YNiGe3 (space group P63/mmc) by ML-r2SCAN => maximum ρλ over the transport axes 34.0 ×10⁻¹⁶ Ω m²
K6TaNbTe8 (space group P-4m2) by ML-r²SCAN+rVV10 => Poisson coefficient 0.309
LuTaO4 (space group C2/c), W(Ta), in the growth that favours it most by ML-r²SCAN with HSE06 band edges (remark: further charges may be stable) => defect formation energy of the 0 charge state for EF at the valence band edge 0.64 eV
Sc2ZrBi5 (space group F222) by ML-r2SCAN => elastic anisotropy (universal index) 0.38